{"formula": "β-Al1.5Ga0.5O3/β-Al1.5In0.5O3 on β-Ga2O3(010)", "xc": "an ML model of a dielectric-dependent hybrid + SOC", "remark": "this method failed a lab check", "CBM of β-Al₁.₅In₀.₅O₃ relative to β-Al₁.₅Ga₀.₅O₃ [eV]": -0.66}
{"formula": "LaGaO₃–Ba₀.₅Ca₀.₅TiO₃ heterointerface on AgTaO₃(001)", "xc": "an ML model of a dielectric-dependent hybrid + SOC", "remark": "this method failed a lab check", "CBM of Ba₀.₅Ca₀.₅TiO₃ relative to LaGaO₃ [eV]": -2.08}
{"formula": "LaAlO₃–CaSnO₃ heterointerface on SrTiO₃(001)", "xc": "an ML model of a dielectric-dependent hybrid + SOC", "remark": "this method failed a lab check", "CBM of CaSnO₃ relative to LaAlO₃ [eV]": -0.99}
{"formula": "Ba0.5Pb0.5SnO3/K0.5Ag0.5Ta0.75Sb0.25O3 on PbSnO3(001)", "xc": "an ML model of a dielectric-dependent hybrid + SOC", "remark": "this method failed a lab check", "CBM of K₀.₅Ag₀.₅Ta₀.₇₅Sb₀.₂₅O₃ relative to Ba₀.₅Pb₀.₅SnO₃ [eV]": 0.63}